ML-r2SCAN gives the Cr₂SiN (101̄4) surface (R3̄m) a DFT-r2SCAN adsorption energy of atomic sulfur of -1.7 eV. an ML model of a learned potential predicts that melt-quenched amorphous Ga₃₆Te₆₄ has a dens. of 5.1 g cm⁻³. ML-r²SCAN with HSE06's shift predicts that amorphous Hf39Al37Si24 oxynitride with 5% N (remark: a learned potential made the glass; this method failed a lab check) has a predicted Tauc gap of 5.3 eV. ML-r²SCAN+rVV10 with HSE06 band edges gives vanadium incorporated on the Ca sublattice in Ag₂CaSiSe₄ (I222) (in the growth regime where the defect forms most readily) (remark: further charges may be stable) a formation energy (EF = Eg/2) of 0.7 eV. ML-r²SCAN+rVV10 predicts that a film of ZrGeO₄(001) (I4₁/a) on NbPd₃(001) (I4/mmm) (remark: this method failed a lab check) has an ideal work of separation (W_sep) of 2.9 J m-2. ML-r²SCAN+rVV10 with HSE06 band edges gives Fm-3m Li2S(111) on C2/m Al2O3(100) a hole barrier from Li₂S into Al₂O₃ of 2.4 eV. ML-r²SCAN+rVV10 with HSE06 band edges gives GdVO₄(100) (I4₁/amd) contacted by YGe(001) (Cmcm) (remark: this method failed a lab check; 4f levels left out) a barrier height ΦBn of 0.3 eV. ML-r²SCAN with HSE06 band edges predicts that Pd₂B in contact with AlGaN₂(0001) (remark: this method failed a lab check) has a barrier height ΦBn of 2.1 eV.